Estimated by a model fitted to DFT

## orthorhombic HfSi(001) on a scheelite-type CaWO4(112) substrate
ML-estimated r2SCAN+rVV10 results
remark: this method failed a lab check: work of separation
W_sep: 1.27 J m⁻²